# Surrogate-model predictions for real and hypothetical materials

With ML-r²SCAN+D3, we obtain for amorphous As0.14Te0.74Se0.12 (remark: a learned potential made the glass) an energy of formation per atom of 0.1 eV/atom.
With ML-r²SCAN, we obtain for amorphous S55Ta45 oxynitride with 40% N (remark: a learned potential made the glass) an energy of formation per atom of -1.8 eV/atom.
Calculations on amorphous germanium yttrium oxynitride (Y/(Ge+Y) = 0.46, N/(N+O) = 0.23) with ML-r²SCAN (remark: a learned potential made the glass) yield an energy of formation per atom of -2.4 eV/atom.
Calculations on amorphous Si41Se59 with ML-r²SCAN+D3 (remark: a learned potential made the glass) yield an energy of formation per atom of -0.3 eV/atom.
Calculations on amorphous Si49La48Sr3 oxynitride with 18% N with ML-r²SCAN (remark: a learned potential made the glass) yield an energy of formation per atom of -3.0 eV/atom.
Calculations on amorphous Si0.6Sc0.4O1.8 with ML-r²SCAN (remark: a learned potential made the glass) yield an energy of formation per atom of -3.2 eV/atom.
Calculations on amorphous La0.43Si0.37Mg0.14Y0.06O1.615 with ML-r²SCAN (remark: a learned potential made the glass) yield an energy of formation per atom of -3.4 eV/atom.
With ML-r²SCAN, we obtain for amorphous yttrium silicon oxynitride (Si/(Y+Si) = 0.28, N/(N+O) = 0.39) (remark: a learned potential made the glass) an energy of formation per atom of -2.7 eV/atom.
Calculations on amorphous Si0.1As0.47Se0.07S0.36 with ML-r²SCAN+D3 (remark: a learned potential made the glass) yield an energy of formation per atom of -0.2 eV/atom.
Calculations on amorphous Ga0.47Ge0.2Si0.12Te0.21 with ML-r²SCAN+D3 (remark: a learned potential made the glass) yield an energy of formation per atom of -0.2 eV/atom.
Calculations on amorphous La0.62Si0.38O1.69 with ML-r²SCAN (remark: a learned potential made the glass) yield an energy of formation per atom of -3.5 eV/atom.
Calculations on amorphous As0.17Te0.83 with ML-r²SCAN+D3 (remark: a learned potential made the glass) yield an energy of formation per atom of 0.1 eV/atom.